The following values are all machine-learning estimates of the named functional's results, rather than calculations or measurements. Some random noise has been added.

Next is an Au–B defect pair (Au_{i}–B_{i}) in zinc blende SiGe (chemically ordered alloy), where estimated HSE06 puts the binding energy (positive if bound) for neutral pair from neutral constituents at about 1.52 eV.
When the Au(111)/TaSi₂(10-11) junction incorporating a sheet density of 4.5e14 Mn atoms per cm² (remark: this method has passed no lab check, and failed one on pairs that react) is treated with estimated r²SCAN+rVV10, the relaxed interfacial work of separation is about 2.85 J m-2.
Note on the Ni(i)-Fe(Si) associate in elemental silicon: binding energy E_b (energy cost of separating the pair) for neutral defects with estimated HSE06 is 1.5 eV.
Evaluating the pair binding energy (> 0 is attractive) for neutral pair from neutral constituents for interstitial Hf next to interstitial Pd in monoclinic HfO2 (P21/c) with estimated HSE06 gives 0.6 eV.
Going by estimated HSE06, the pair binding energy (energy of the isolated neutral defects minus that of the neutral pair) for monolayer WSe₂ containing an extra Sc atom on the monolayer and O on the Se sublattice as nearest neighbours should be 1.5 eV.
Note that the estimated HSE06 pair binding energy (neutral pair from neutral constituents, energy released on pairing) for the boron–cobalt complex (B_Ge–Co_Ge) in zincblende SiGe (ordered alloy phase) is 0.06 eV.
